Machine-learning estimates, not calculations

monoclinic Ga2O3, beryllium substitutional on gallium paired with an arsenic substitutional on oxygen
functional: ML-HSE06
remark: shallow levels aren't counted
acceptor level (0/−) above E_v: 2.95 eV

c-In2O3, tungsten substitutional on indium paired with a sulfur substitutional on oxygen
functional: surrogate HSE06
remark: shallow levels aren't counted
transition level (5+/3+) above E_v: 0.76 eV

Hf1 O4 Zr1 [Pc], silicon substitutional on zirconium paired with a lanthanum substitutional on zirconium, an ordered alloy
functional: ML-HSE06
remark: shallow levels aren't counted
double donor level (2+/+) above E_v: 0.44 eV

α-quartz SiO2 [P3_221], sulfur substitutional on oxygen paired with a beryllium substitutional on silicon
functional: ML-estimated HSE06
remark: shallow levels aren't counted
donor level (+/0) above E_v: 2.3 eV